Crystal & Symmetry & System & Method & Remark & Result \\
\hline
a-La0.48As0.27S0.21Sb0.04 & - & - & ML-r2SCAN+rVV10 & a learned potential made the glass & formation energy per atom (E_form) -1.64 eV per atom \\
MgTa2O5 & C2/m & - & ML-r2SCAN+U & - & effective mass of holes 1.73 m0 \\
BaYBO4 & C2 & oxygen interstitial (O_i) & ML-r2SCAN with HSE06 band edges & further charges may be stable & transition level ε(+/0) measured from the VBM 0.78 eV \\
Cu3Au (111)/Mo2C (110) & - & - & ML-r2SCAN+rVV10 & this method failed a lab check & work of separation 3.26 J m-2 \\
Rb4Y3InO8 & R-3m & - & ML-DFT (r2SCAN) & - & predicted band gap 3.26 eV \\
amorphous Al19Sb6Te75 & - & - & ML-hybrid DFT (HSE06) & a learned potential made the glass & predicted gap without tail states 1.37 eV \\
Cu2CdBiSe4(1 0 1) & I-42m & - & ML-r2SCAN+rVV10 & - & surface energy 0.41 J m-2 \\
CaCuScTeS2 & Cmcm & at 300 K & ML-r2SCAN+rVV10 & - & lattice contribution to thermal conductivity in the isotopically pure limit 2.78 W/m·K \\
V4ZnHg3W8O24 & Ibca & - & ML-r2SCAN+U & - & predicted band gap 0.62 eV \\
IrSiSe4 & I41md & - & ML-DFT (r2SCAN) & - & formation enthalpy -0.37 eV per atom \\
GaAlAs2 & R3m & magnesium-for-aluminum substitution (Mg_Al) & ML-DD-RSH-CAM & further charges may be stable & transition level ε(+/0) measured from the VBM 0.01 eV \\
cubic Sc3InN (100) on a monoclinic SrSiO3 (10-1) substrate & - & - & ML-r2SCAN+rVV10 & this method failed a lab check & work of separation 1.00 J m-2 \\
ThZn2 & Fd-3m & (111) surface & ML-RPBE & - & N2 adsorption energy using the revised PBE functional of Hammer, Hansen and Nørskov -1.71 eV \\
Ti(SeO3)2 & P21/c & - & ML-DFT (r2SCAN) & without LO-TO splitting & highest-frequency Γ mode without LO–TO splitting 917 cm-1 \\
a-Ga0.51Sn0.42Hf0.07O1.75 & - & - & ML-r2SCAN with HSE06's shift & a learned potential made the glass; this method failed a lab check & predicted Tauc gap 2.83 eV \\
Ta3N5 & Cmcm & interstitial H & ML-r2SCAN with HSE06 band edges & further charges may be stable & transition level ε(+/0) measured from the VBM 2.28 eV \\
Cs2SrGeTe4 & Fddd & - & ML-hybrid DFT (HSE06) & - & predicted band gap 1.56 eV \\
ZnxCd1−xSe (x = 0.875)/ZnSe1−xTex (x = 0.3125) heterojunction grown on InP(001) & - & - & ML-HSE06 + SOC & this method failed a lab check & VBO (Zn0.875Cd0.125Se relative to ZnSe0.6875Te0.3125) -0.36 eV \\
V3Si4As2 & P4/nmm & - & ML-DFT (r2SCAN) & - & G 132 GPa \\
Fe4Ni2GeSi(1 1 1) & P-4m2 & - & ML-DFT (r2SCAN) & - & WF 4.39 eV \\
a-Ti0.41Ga0.37Al0.22O1.7 & - & - & an ML model of a learned potential & - & density (d) 4.08 g/cm³ \\
In2MoO6 & P42/mnm & magnesium-for-indium substitution (Mg_In) & ML-r2SCAN with HSE06 band edges & further charges may be stable & transition level ε(0/−) measured from the VBM 0.73 eV \\
SrSc2S4 & Cmcm & - & ML-r2SCAN+rVV10, averaged at 300 K & - & average effective mass of holes 0.88 m0 \\
Ba2SnS3F2 & Pnma & barium hopping between interstitial positions, ion charge: 1, path: the easiest & ML-HSE06 on a learned potential's paths & - & migration energy 0.74 eV \\
PdTe2/1L WSSe (Se side down) junction & - & - & ML-r2SCAN+rVV10 with HSE06 band edges & this method failed a lab check & n-type SBH 1.37 eV \\
β-Al1.25In0.25Ga0.5O3/β-In0.25Ga1.75O3 on β-Sc2O3(−201) & - & - & an ML model of a dielectric-dependent hybrid + SOC & this method failed a lab check & VBO (β-Al1.25In0.25Ga0.5O3 relative to β-In0.25Ga1.75O3) -0.25 eV \\
Gd(SO3)F & P21/m & gadolinium monovacancy (V_Gd) & ML-r2SCAN with HSE06 band edges & further charges may be stable & transition level ε(0/−) measured from the VBM 1.41 eV \\
R-3 BaSnF6(10-10) on Pmna PdP2O6(010) & - & - & ML-r2SCAN+rVV10 with HSE06 band edges & - & VBO (BaSnF6 relative to PdP2O6) -2.58 eV \\
Y5TaMo2O16 & P2/c & - & ML-DFT (r2SCAN) & - & conduction-band effective mass 7.4 m0 \\
Sr2Ru2O7 & Ima2 & - & ML-DFT (r2SCAN) & - & conduction-band effective mass 1.43 m0 \\
C4H4N4O2Ca & Cmm2 & - & ML-r2SCAN+rVV10 & - & G 17.4 GPa \\
crystalline TiWC2/a-ZrO2 interface & - & - & ML-DFT (r2SCAN) & a learned potential made the glass & work per unit area to separate the interface without relaxation 1.63 J m-2 \\